Learned estimates of DFT results for possibly hypothetical materials (not first-principles results).

compound, symmetry, functional, effective mass of electrons [m_e]
orthorhombic WY2O6, "Pmn21, #31", ML-r2SCAN, 3.5
orthorhombic CuCs2Cl4, "Pnma, #62", ML-r2SCAN+U+rVV10, 14.6
orthorhombic GdTlAg2O4, "Fmmm, #69", ML-r2SCAN, 0.37
monoclinic Li10H18FNO3, "P21, #4", ML-r2SCAN+rVV10, 0.99
Hg2Mn3O8, Cm, ML-r2SCAN+U, 1.41
hexagonal LaSbSiO6, "P-6c2, #188", ML-r2SCAN, 0.65
LiZr4TlIr2O12, Im-3, ML-r2SCAN, 0.76
monoclinic C10H8AgBr3O2, "P2/c, #13", ML-r2SCAN+rVV10, 3.6
Li2La6O6S2Cl4·2H2O, P21/c, ML-r2SCAN+rVV10, 2.63
C9H11IO3, P-1, ML-r2SCAN+rVV10, 5.7
orthorhombic HfNa2RbCsO4, "Ima2, #46", ML-r2SCAN+rVV10, 0.48
tetragonal In2Ra3O5Br2, "I4/mmm, #139", ML-r2SCAN, 0.264
monoclinic Ir4Ni3CoFe4La9S29, "C2, #5", ML-r2SCAN, 7.9
triclinic C24H16Au2N8Pt, "P-1, #2", ML-r2SCAN+rVV10, 2.56
sinnerite (Cu6As4S9), -, ML-r2SCAN, 0.87
ZrRhF6, R-3m, ML-r2SCAN+U, 2.47
tetragonal Ag2In3Ca3NaF18, "P42nm, #102", ML-r2SCAN, 0.62
monoclinic SrHKF4O, "P21/c, #14", ML-r2SCAN+rVV10, 0.97
monoclinic CoCdLiF6, "C2/c, #15", ML-r2SCAN+U, 39
trigonal Hf5Rb4O12, "P-3m1, #164", ML-r2SCAN, 0.97
monoclinic C12H8N2O6U, "Cc, #9", ML-r2SCAN+rVV10, 31
rhombohedral LiRbBr2, "R-3m, #166", ML-r2SCAN+rVV10, 0.36
monoclinic Al31Ge16SbS16, "P2, #3", "ML-r2SCAN, without spin-orbit coupling, over all directions", 0.44
NaLi4ZrGa3Se9, P-3, ML-r2SCAN, 1.00